Estimated by a model fitted to DFT

[ML-estimated r²SCAN+rVV10] CaAg(001) covered by Zr₃Te(110): work of separation = 2.1 J/m²
[ML-estimated r²SCAN+rVV10] Fm-3m LiH(100) on Cmcm AgCuS(010): work of separation = 0.3 J/m²